Predictions of a model fitted to DFT for known or invented materials (not simulated directly):

We ran ML-r²SCAN+rVV10 on monoclinic La<sub>3</sub>Bi<sub>21</sub>Te<sub>40</sub>Au<sub>8</sub> (C2/m) and found that its hole effective mass m<sub>h</sub>* is 0.63 m_0.
We ran ML-r²SCAN on GaTaO4 (P21212) and found that its static k value is 31.5.
When the amorphous HfO<sub>2</sub>–FePb interface is calculated with ML-r²SCAN (remark: a learned potential made the glass), the unrelaxed interfacial separation energy per unit area is 0.18 J m-2.
When the (130) surface of orthorhombic BaCoOS (Cmcm) (from the bulk band edges) is calculated with ML-r²SCAN, the valence band maximum below the vacuum level is 3.73 eV.
When Si<sub>28</sub>Ge<sub>8</sub>Sb<sub>3</sub>Te<sub>61</sub> glass is calculated with ML-r²SCAN+rVV10 (remark: a learned potential made the glass), the density (d) is 4.54 g/cm³.
When monoclinic La<sub>5</sub>Al<sub>2</sub>Ag<sub>3</sub>P<sub>12</sub>O<sub>42</sub> (P2<sub>1</sub>/c) is calculated with ML-HSE, the estimated energy band gap is 5.34 eV.
We ran ML-r²SCAN on orthorhombic Ti<sub>2</sub>IrSi (Pmmm) and found that its rigidity modulus is 77 GPa.
When CaMg<sub>2</sub>Bi<sub>2</sub>(10-11) on top of La<sub>2</sub>O<sub>2</sub>Se(0001) is calculated with ML-r²SCAN+rVV10 with HSE06 band edges, the ΔE<sub>v</sub> (CaMg<sub>2</sub>Bi<sub>2</sub> relative to La<sub>2</sub>O<sub>2</sub>Se) is 2.34 eV.